InSb (P6_3mc), Mg-for-In substitution by ML-HSE06 (remark: further charges may be stable) → E(0/-1) - E_VBM 0.0 eV
Cs2Sc2UTe6 (C2/m), Mg-for-Sc substitution by ML-r²SCAN+rVV10 with HSE06 band edges (remark: further charges may be stable) → E(0/-1) - E_VBM 0.4 eV
SrMg3SiN4 (I4_1/a), Li-for-Mg substitution by ML-HSE06 (remark: further charges may be stable) → E(0/-1) - E_VBM 0.5 eV
Sr3(BO3)2 (R-3c), Te-for-O substitution by ML-r²SCAN with HSE06 band edges (remark: further charges may be stable) → E(0/-1) - E_VBM 5.1 eV
LaPO4 (I4_1/a), antisite La on the P sublattice by ML-r²SCAN with HSE06 band edges (remark: further charges may be stable) → E(0/-1) - E_VBM 2.5 eV
SbO(AsO4) (P2_12_12_1), Fe-for-Sb substitution by ML-HSE06 (remark: further charges may be stable) → E(0/-1) - E_VBM 1.6 eV
SnSeS (P21/c), As on S's site by ML-r²SCAN+rVV10 with HSE06 band edges (remark: further charges may be stable) → E(0/-1) - E_VBM 1.4 eV
AgCuHgSnS4 (I-4), Ag vacancy by ML-HSE06 (remark: further charges may be stable) → E(0/-1) - E_VBM 0.0 eV
Ba9As2Se6 (Pnnm), antisite Se on the As sublattice by ML-HSE06 (remark: further charges may be stable) → E(0/-1) - E_VBM 1.7 eV
GeSe2 (P2_1/c), F-for-Se substitution by ML-r²SCAN+rVV10 with HSE06 band edges (remark: further charges may be stable) → E(0/-1) - E_VBM 1.3 eV
Cu2Ga2Te3S (C2), Mg-for-Ga substitution by ML-r²SCAN+rVV10 with HSE06 band edges (remark: further charges may be stable) → E(0/-1) - E_VBM 0.0 eV
SrZnSnSe4 (Ama2), Zn interstitial by ML-r²SCAN with HSE06 band edges (remark: further charges may be stable) → E(0/-1) - E_VBM 2.3 eV